# A fitted model's guesses for known or invented materials

ML-r²SCAN run on Pd2Co8ScY [P4/m] finished: imaginary part of the dielectric constant due to interband transitions at 1.25 eV = 38.1
ML-r²SCAN run on NiMnZrP2 [I-4m2] finished: imaginary part of the dielectric constant due to interband transitions at 1.25 eV = 29.1
ML-r²SCAN run on GaNb2B [P63/mmc] finished: imaginary part of the dielectric constant due to interband transitions at 1.25 eV = 25.2
ML-r²SCAN run on Ir2Ga3AlSc5Zr4 [P4/mmm] finished: imaginary part of the dielectric constant due to interband transitions at 1.25 eV = 30.7
ML-r²SCAN run on CoCrTaCa [P4mm] finished: imaginary part of the dielectric constant due to interband transitions at 1.25 eV = 21.6
ML-r²SCAN run on Ag8Zn5Nb5Y4 [P63/mmc] finished: imaginary part of the dielectric constant due to interband transitions at 1.25 eV = 36.3
ML-r²SCAN run on Ba2Ca2Hf2In8GaIr8 [P4/nmm] finished: imaginary part of the dielectric constant due to interband transitions at 1.25 eV = 24.6
ML-r²SCAN run on Y2ScCu4Ge4 [Immm] finished: imaginary part of the dielectric constant due to interband transitions at 1.25 eV = 17.1
ML-r²SCAN run on SnCd2AlN [P4/mmm] finished: imaginary part of the dielectric constant due to interband transitions at 1.25 eV = 23.1
ML-r²SCAN run on RhMnThP2 [I-4m2] finished: imaginary part of the dielectric constant due to interband transitions at 1.25 eV = 25.3
ML-r²SCAN run on Pt15Ni2Cu4Zn6Mg12 [I4mm] finished: imaginary part of the dielectric constant due to interband transitions at 1.25 eV = 31.5
ML-r²SCAN run on Sb2Co3 [I4/mmm] finished: imaginary part of the dielectric constant due to interband transitions at 1.25 eV = 27.8
ML-r²SCAN run on Bi2AgCu8 [C2/m] finished: imaginary part of the dielectric constant due to interband transitions at 1.25 eV = 37.0
ML-r²SCAN run on ordered Ca0.5Sr0.5PtGa [P-3m1] finished: imaginary part of the dielectric constant due to interband transitions at 1.25 eV = 11.0
ML-r²SCAN run on NiCu2La3 [Cmmm] finished: imaginary part of the dielectric constant due to interband transitions at 1.25 eV = 17.7
ML-r²SCAN run on Al8Hf3Y [R3m] finished: imaginary part of the dielectric constant due to interband transitions at 1.25 eV = 30.9